ML-r²SCAN+U gives ZrTi2O5 [C2/m] (at 300 K) an isochoric heat capacity per unit volume of 2.56 MJ/(m³ K).
ML-r²SCAN+rVV10 shifted to the HSE06 gap gives the sodium cerium iodide Na2CeI6 [No. 148] an optical absorption edge at 1 μm⁻¹ (direct transitions only) of 2.20 eV.
ML-r2SCAN gives RbLaMg3TaO9 [No. 164] an E of 126 GPa.
ML-r²SCAN with HSE06 band edges predicts that Al_Mg in MgSn(BO3)2 [No. 148] (in the growth regime where the defect forms most readily) (remark: further charges may be stable) has a formation energy at the VBM for charge state +1 of -2.95 eV.